According to ML-r²SCAN, SrScAu in P4/nmm, no. 129 has a formation energy of -0.6 eV per atom.